Machine-learning estimates, not calculations

formula	functional	remark	ideal work of separation [J/m²]
I4/mcm W2B(101) on Cmcm Y3Ge4(001)	ML-r2SCAN+rVV10	-	3.57
CoGe (110) (C2/m)/ZrTe (10-10) (P-6m2) interface	ML-r2SCAN+rVV10	-	1.22
TiN (100) (Fm-3m)/RbErS2 (10-14) (R-3m) interface	ML-r2SCAN+rVV10	this method failed a lab check: work of separation	0.74
C (0001) (P6_3/mmc)/Ta3B2 (110) (P4/mbm) interface	ML-r2SCAN+rVV10	-	1.52
ZrN (100) (Fm-3m)/ScPd3 (100) (Pm-3m) interface	ML-r2SCAN+rVV10	-	2.87
La (111)/Zr-terminated Zr2SnC (0001) (211 MAX structure) interface	ML-r2SCAN+rVV10	this method has passed no lab check, and failed one on pairs that react	2.47
ZrB2 (10-11) (P6/mmm)/ZrCoBi (110) (F-43m) interface	ML-r2SCAN+rVV10	this method failed a lab check: work of separation	2.86
Mo5Si3 (101) (I4/mcm)/Y2C (0001) (R-3m) interface	ML-r2SCAN+rVV10	-	2.91
ScAl3 (100) (Pm-3m)/Hf5Ge3 (10-10) (P6_3/mcm) interface	ML-r2SCAN+rVV10	-	3.32
Bi2O2Se (112) (I4/mmm)/Ca3V2O8 (201) (C2/m) interface	ML-r2SCAN+rVV10	-	0.56
Ta2C (01-11) (P-3m1)/LaRh2 (100) (Fd-3m) interface	ML-r2SCAN+rVV10	-	3.97
Ce (001)/Al-terminated LiAlO2 (101) (γ-LiAlO2 structure) interface	ML-r2SCAN+rVV10	this method failed a lab check: a work of adhesion's change between two substrates	2.25